Predictions of a model fitted to DFT for possibly hypothetical materials (not calculations):

When the HgCdTe (Hg content 6.25%)/Hg$_{0.625}$Cd$_{0.375}$S$_{0.0625}$Te$_{0.9375}$ heterojunction on CdTe(001) is calculated with ML-HSE06 + spin-orbit coupling (remark: this method failed a lab check), the conduction band offset ΔE$_c$ (positive if lower in Hg$_{0.0625}$Cd$_{0.9375}$Te) is -0.73 eV.
When MgSe0.9375Te0.0625/In0.5Al0.5As0.875Sb0.125 on In0.5Al0.5As(001) is calculated with ML-HSE06 + spin-orbit coupling (remark: this method failed a lab check), the conduction band offset ΔE$_c$ (positive if lower in MgSe$_{0.9375}$Te$_{0.0625}$) is -0.46 eV.
When the ZnCdSe (Zn content 50%)/In$_{0.1875}$Al$_{0.3125}$Ga$_{0.5}$Sb heterojunction on InP(001) is calculated with ML-HSE06 + spin-orbit coupling (remark: this method failed a lab check), the conduction band offset ΔE$_c$ (positive if lower in Zn$_{0.5}$Cd$_{0.5}$Se) is 0.68 eV.
We ran ML-HSE06 + spin-orbit coupling on AlAs/In0.4375Al0.0625Ga0.5As on GaAs(001) (remark: this method failed a lab check) and found that its conduction band offset ΔE$_c$ (positive if lower in AlAs) is -0.37 eV.
We ran ML-HSE06 + spin-orbit coupling on the CdSe/CdSTe (Te content 87.5%) heterojunction on Zn$_{0.625}$Cd$_{0.375}$Se(001) (remark: this method failed a lab check) and found that its conduction band offset ΔE$_c$ (positive if lower in CdSe) is 0.55 eV.
When the Ge/AlGaSb (Al content 25%) heterojunction on GaSb(110) is calculated with ML-HSE06 + spin-orbit coupling (remark: this method failed a lab check), the conduction band offset ΔE$_c$ (positive if lower in Ge) is 1.22 eV.
When the ZnCdS (Zn content 50%)/Al$_{0.3125}$Ga$_{0.6875}$As$_{0.25}$P$_{0.75}$ heterojunction on GaAs$_{0.25}$P$_{0.75}$(110) is calculated with ML-HSE06 + spin-orbit coupling (remark: this method failed a lab check), the conduction band offset ΔE$_c$ (positive if lower in Zn$_{0.5}$Cd$_{0.5}$S) is 0.47 eV.
We ran ML-HSE06 + spin-orbit coupling on In0.375Al0.625P/ZnSe on AlAs(110) (remark: this method failed a lab check) and found that its conduction band offset ΔE$_c$ (positive if lower in In$_{0.375}$Al$_{0.625}$P) is -0.11 eV.
We ran ML-HSE06 + spin-orbit coupling on the In$_{0.4375}$Al$_{0.3125}$Ga$_{0.25}$As/In$_{0.125}$Al$_{0.75}$Ga$_{0.125}$Sb heterojunction on InAs(001) (remark: this method failed a lab check) and found that its conduction band offset ΔE$_c$ (positive if lower in In$_{0.4375}$Al$_{0.3125}$Ga$_{0.25}$As) is 0.96 eV.
When the In$_{0.5625}$Al$_{0.0625}$Ga$_{0.375}$As/InAlAs (In content 25%) heterojunction on InP(001) is calculated with ML-HSE06 + spin-orbit coupling (remark: this method failed a lab check), the conduction band offset ΔE$_c$ (positive if lower in In$_{0.5625}$Al$_{0.0625}$Ga$_{0.375}$As) is 0.79 eV.
When In0.3125Al0.6875As0.6875Sb0.3125/AlAs0.0625Sb0.9375 on InAs(001) is calculated with ML-HSE06 + spin-orbit coupling (remark: this method failed a lab check), the conduction band offset ΔE$_c$ (positive if lower in In$_{0.3125}$Al$_{0.6875}$As$_{0.6875}$Sb$_{0.3125}$) is 0.42 eV.
When the In$_{0.375}$Al$_{0.625}$As$_{0.9375}$Sb$_{0.0625}$/AlAsSb (Sb content 50%) heterojunction on Ge(110) is calculated with ML-HSE06 + spin-orbit coupling (remark: this method failed a lab check), the conduction band offset ΔE$_c$ (positive if lower in In$_{0.375}$Al$_{0.625}$As$_{0.9375}$Sb$_{0.0625}$) is -0.11 eV.
When the In$_{0.4375}$Al$_{0.5}$Ga$_{0.0625}$As/InAlP (In content 75%) heterojunction on Ge$_{0.9}$Sn$_{0.1}$(001) is calculated with ML-HSE06 + spin-orbit coupling (remark: this method failed a lab check), the conduction band offset ΔE$_c$ (positive if lower in In$_{0.4375}$Al$_{0.5}$Ga$_{0.0625}$As) is 0.09 eV.
We ran ML-HSE06 + spin-orbit coupling on In0.375Ga0.625As/Al0.0625Ga0.9375As on Ge(110) (remark: this method failed a lab check) and found that its conduction band offset ΔE$_c$ (positive if lower in In$_{0.375}$Ga$_{0.625}$As) is 0.29 eV.
We ran ML-HSE06 + spin-orbit coupling on In0.3125Al0.6875P/Ge0.90625Sn0.09375 on Si(001) (remark: this method failed a lab check) and found that its conduction band offset ΔE$_c$ (positive if lower in In$_{0.3125}$Al$_{0.6875}$P) is 0.12 eV.
We ran ML-HSE06 + spin-orbit coupling on the Al$_{0.5}$Ga$_{0.5}$As$_{0.0625}$Sb$_{0.9375}$/InAs heterojunction on GaSb(001) (remark: this method failed a lab check) and found that its conduction band offset ΔE$_c$ (positive if lower in Al$_{0.5}$Ga$_{0.5}$As$_{0.0625}$Sb$_{0.9375}$) is -1.28 eV.